Formula	Space group	Theory	Remark	Result
glassy (In2O3)0.333(ZnO)0.453(SiO2)0.213	-	ML-r2SCAN	a learned potential made the glass	static relative permittivity 13.1
Ni4Cu8Co3Be	P-6m2	ML-r2SCAN, quasi-harmonic to first order	-	αV/3 at 300 K (r2SCAN) 13.2 ppm/°C